Provenance: each value below was estimated by a machine-learned model emulating the named method, and none was calculated or measured. Some random noise has been added.

In the case of the amorphous Al0.6Si0.4O1.7/Si(001) heterointerface hosting the Fe interstitial (remark: an idealized interface; a learned potential made the glass), the segregation energy (minimum dopant energy over interface sites minus its energy within the semiconductor) from surrogate r2SCAN is about 0.1 eV.
Surrogate r2SCAN puts the best-site segregation energy (interface minus semiconductor interior) for interstitial Na at the plane of contact between Er2Pt and SiGe(110) (remark: an idealized interface) at -0.7 eV.
System: interstitial S placed at the amorphous Mg0.8Al0.2O1.1-on-Si(001) interface (remark: an idealized interface; a learned potential made the glass); functional: surrogate r2SCAN; best-site segregation energy (interface minus semiconductor interior): about -2.7 eV.
Based on surrogate r2SCAN, the segregation energy (best interface site versus semiconductor bulk, negative values favour pile-up) for interstitial Mo at the Si(001) face beneath a layer of amorphous HfTiO4 (remark: an idealized interface; a learned potential made the glass) is estimated at about 0.3 eV.
As for W at an interstitial site at the buried interface of MgGa2-covered Ge(001) (remark: an idealized interface), the segregation energy per dopant atom with surrogate r2SCAN comes out at -2.9 eV.
The surrogate r2SCAN value of the interface segregation energy (referenced to the dopant inside the semiconductor, negative if the best interface site attracts it) for Sr (fcc) on Ge(001) with one Fe atom in an interstitial position at the interface (remark: an idealized interface) is -2.2 eV.
Based on surrogate r2SCAN, the bulk-to-interface segregation energy for an interstitial Ni atom at the Si(001) face beneath a layer of Cu (remark: an idealized interface) is estimated at -0.8 eV.
With exchange and correlation described by surrogate r2SCAN, the dopant segregation energy for a substitutional Se atom at the buried interface of TiAl2-covered Si(110) (remark: an idealized interface) is about -2.5 eV.
Result for an interface between Pd5In3 and Si(111) containing the Sc interstitial (remark: an idealized interface), surrogate r2SCAN level, interface segregation energy (lowest-energy interface site minus semiconductor bulk site): about -2.8 eV.
At the surrogate r2SCAN level, the bulk-to-interface segregation energy for substitutional S at the boundary between SiGe(001) and a film of NiGa (CsCl type) (remark: an idealized interface) is -1.7 eV.
Result for the H_i defect at the boundary between Ge(001) and a film of Rh (remark: an idealized interface), surrogate r2SCAN level, dopant segregation energy (positive if the dopant prefers the semiconductor interior to every interface site): -1.2 eV.
The surrogate r2SCAN value of the segregation energy for the ScSi/Si(111) interface with substitutional Te (remark: an idealized interface) is -2.2 eV.
Checked the surrogate r2SCAN interfacial segregation energy (energy at the preferred interface site, taking the semiconductor interior as zero) for N substituting for Ge placed at the V3Ge (relaxed from COD 1538974)-on-Ge(110) interface (remark: an idealized interface) and got about -3.4 eV.
For reference, the surrogate r2SCAN segregation energy (negative when the best interface site is more stable than a site inside the semiconductor) for interstitial Al at the interface that Ge(001) forms with WSi2 (remark: an idealized interface) is about -2.8 eV.
The predicted energy of segregation (dopant at the optimal interface site minus dopant in the semiconductor) for a single Te atom replacing Si where PdTe2 meets SiGe(110) (remark: an idealized interface), using surrogate r2SCAN, is -1.86 eV.
In the surrogate r2SCAN description of the CoSi/Si(111) interface with a single Mo interstitial (remark: an idealized interface), the bulk-to-interface transfer energy (dopant energy at the best interface site minus that in the semiconductor) is -2.4 eV.
